Learned estimates of DFT results for known or invented materials

The (100) surface plane of CaScZn [Pnma] was studied in ML-GGA-PBEsol, where its vacuum work function equals 2.6 eV. Within ML-r2SCAN on a learned potential's paths, F migration by the vacancy mechanism in SnNbF6 [I4/m] (charge: -1, path: the easiest) is found to have an E<sub>mig</sub> of 0.2 eV. Interstitial O in FrTaO3 [C2/m] (in the growth that favours it most) was studied in ML-r2SCAN with HSE06 band edges (remark: further charges may be stable), where its defect formation enthalpy with the Fermi energy at midgap equals 1.4 eV. Na<sub>6</sub>ZnS<sub>4</sub> [P6<sub>3</sub>mc] was studied in ML-r²SCAN, where its static k value equals 8. Within ML-r2SCAN+rVV10, a film of ZrGe<sub>2</sub> (010) [Cmcm] on SnF<sub>4</sub> (001) [I4/mmm] (remark: this method failed a lab check) is found to have an interfacial work of separation of 2.1 J/m^2. Within ML-r2SCAN+rVV10 with HSE06 band edges, Fm-3m Pt(111) on P-3m1 BaMg2Sb2(10-11) (remark: this method failed a lab check) is found to have an n-type SBH of 0.5 eV. a-Ti<sub>0.39</sub>Ta<sub>0.25</sub>Nb<sub>0.24</sub>Ba<sub>0.12</sub>O<sub>2.125</sub> was studied in ML-r2SCAN+rVV10 (remark: a learned potential made the glass), where its Young's modulus (Y) equals 86 GPa. Within ML-r²SCAN, a-Zr<sub>0.44</sub>Hf<sub>0.42</sub>Si<sub>0.14</sub>O<sub>2</sub> (remark: a learned potential made the glass) is found to have a static dielectric constant ε<sub>0</sub> of 18. Within ML-r2SCAN+rVV10, bilayer V2Se (remark: this method failed a lab check) is found to have a work of adhesion of 0.49 J/m^2. Within ML-GGA-PBEsol, the (11-20) surface plane of LiTiW<sub>3</sub>Si<sub>8</sub>N<sub>16</sub> [R3m] is found to have an E<sub>surf</sub> of 2.7 J/m^2. a stack of two As<sub>2</sub>SO<sub>6</sub> monolayers was studied in ML-r2SCAN+rVV10 (remark: this method failed a lab check), where its work of adhesion equals 0.31 J/m^2. Within ML-r2SCAN+U+rVV10, the (112) surface of CoAsO4 [Cmcm] is found to have an ionization potential (IP) of 7.9 eV. Within ML-r²SCAN, Er<sub>2</sub>NiAs<sub>2</sub> [P6<sub>3</sub>/mmc] is found to have a free-carrier plasma frequency of 2.1 eV. Within ML-r2SCAN+U+rVV10, Ba<sub>4</sub>Ca<sub>6</sub>Co<sub>5</sub>O<sub>10</sub>F<sub>10</sub> [R-3] is found to have a ΔE<sub>f</sub> of -3.1 eV atom⁻¹. The (111) surface of GdRuGa3 [Pm-3m] was studied in ML-RPBE, where its RPBE ΔE<sub>ads</sub>(*H) equals -0.5 eV. Within ML-r2SCAN+U, CrSb<sub>2</sub>O<sub>6</sub> [P-3] is found to have a m<sub>h</sub> of 6 mₑ.